Values estimated by a neural network for known or invented materials

1. monoclinic V$_{4}$Sc$_{2}$O$_{9}$ in P2/c, (011) face, from the bulk band edges: ML-DFT-HSE06 E$_{vac}$ − E$_{VBM}$ 5.14 eV
2. UV5Cu2AgO16 in P-1, (11-1) surface, from the bulk band edges: ML-DFT-HSE06 E$_{vac}$ − E$_{VBM}$ 6.70 eV